Surrogate-model predictions

ML-r2SCAN+rVV10 predicts that monoclinic Zn$_3$Mo$_2$O$_9$ (001) with an orthorhombic Y$_3$TaO$_7$ (100) overlayer has a work per unit area to separate the interface into two free surfaces of 1.1 J/m^2.
ML-r2SCAN+rVV10 gives bcc K (100) with a L12 ScRh$_3$ (100) overlayer a work per unit area to separate the interface into two free surfaces of 1.47 J/m^2.
ML-r2SCAN+rVV10 gives cubic BaMoO$_3$ (110) with a cubic ZrRh$_3$ (110) overlayer a work per unit area to separate the interface into two free surfaces of 2.5 J/m^2.
ML-r2SCAN+rVV10 gives Pm-3m HoHg(100) on Fm-3m Pb(110) a work per unit area to separate the interface into two free surfaces of 2.05 J/m^2.
ML-r2SCAN+rVV10 predicts that Fd-3m LaRu2(100) on Pm-3m LaSn3(100) has a work per unit area to separate the interface into two free surfaces of 2.54 J/m^2.
ML-r2SCAN+rVV10 predicts that rhombohedral PdCoO$_2$ (01$\bar{1}$2) with a tetragonal Nb$_3$B$_2$ (100) overlayer has a work per unit area to separate the interface into two free surfaces of 3.64 J/m^2.
ML-r2SCAN+rVV10 predicts that orthorhombic CaH$_2$ (011) with a hexagonal WB$_2$ (10$\bar{1}$2) overlayer (remark: this method failed a lab check: work of separation) has a work per unit area to separate the interface into two free surfaces of 1.73 J/m^2.
ML-r2SCAN+rVV10 gives Fm-3m ErSb(100) on F-43m TiPtGe(110) (remark: this method failed a lab check: work of separation) a work per unit area to separate the interface into two free surfaces of 2 J/m^2.